compound, space group, system, method, remark, result
single-layer WSe2 supported on Mo(100), -, -, ML-r²SCAN+rVV10 with HSE06 band edges, this method failed a lab check, electron barrier 0.67 eV
Nb2Se on SiGe(110), -, -, ML-r2SCAN, -, interface energy 0.58 J/m²
amorphous Na41Al28Si18Mg13 oxide, -, -, ML-r²SCAN+rVV10, a learned potential made the glass, formation energy -2.79 eV/atom
tetragonal U3CoSi2Ni2Ir2 (101) surface, "P4/mmm, no. 123", -, ML-r2SCAN, -, work function 3.41 eV
ZrSi2N4, R-3, (11-20) surface, ML-RPBE, -, adsorption energy of H by RPBE -0.44 eV
triclinic Ag2CdZn3Ga2S8, "P1, no. 1", La_Ag defect, ML-r²SCAN with HSE06 band edges, further charges may be stable, transition level above valence band (+1/0) 2.43 eV
orthorhombic ZnGeN2(010) on a tetragonal CuInS2(110) substrate, -, -, ML-r²SCAN+rVV10 with HSE06 band edges, -, valence offset (film less substrate) -1.13 eV
orthorhombic LaPGe, "Cmcm, no. 63", -, ML-r2SCAN, -, plasma frequency 4.21 eV